Surrogate-model predictions

L12 CuAu3(110)/B2 HoRh(100); estimated r²SCAN+rVV10; work of interfacial separation 3.48 J m⁻²